Mg11SnTe8Se4 [P1] by ML-r²SCAN => high-frequency dielectric constant ε_∞ (r2SCAN) 5.31
monolayer HfS2 on NiSi2(111) by ML-r2SCAN+rVV10 => unrelaxed interfacial cleavage energy 0.51 J/m^2
tetragonal ZnB2Se4 [I-4, no. 82] by ML-DD-r2SCANH with spin-orbit coupling => predicted energy band gap 3.39 eV
P63/mmc Ti(0001) on P-31c Ti6O(0001) by ML-r2SCAN+rVV10 (remark: this method failed a lab check) => work of separation 4.68 J/m^2
Ba2CoWO6 [Fm-3m] by ML-r²SCAN => m_e* 2.12 m0
hexagonal MgBe2AlP3 [P63, no. 173] by ML-r²SCAN (remark: without LO-TO splitting) => highest optical phonon frequency at Γ 570 cm-1
K2ZnSn [P21/m], (10-1) surface by ML-r²SCAN => surface formation energy 0.23 J/m^2
Zr(0001) on B-ended ReB2(0001) (rhenium diboride structure) by ML-r2SCAN+rVV10 (remark: this method failed a lab check) => work of separation 5.04 J/m^2
rhombohedral AlAs2Se4 [R-3m, no. 166], aluminum vacancy (V_Al) diffusion, ion charge: 2, path: the easiest by ML-r2SCAN+rVV10 on a learned potential's paths => migration energy 1.04 eV
Ni2In on SiGe(110) by ML-r2SCAN with HSE06 band edges (remark: this method failed a lab check) => n-SBH 0.70 eV
orthorhombic Na2HfS3 [Fddd, no. 70], neutral sulfur-site vacancy (VS), S-rich by ML-HSE06+D3 => E_form 4.67 eV
orthorhombic TbFe4Ge2 [Pnnm, no. 58] by ML-r²SCAN => bulk resistivity at room temperature 45.9 micro-ohm cm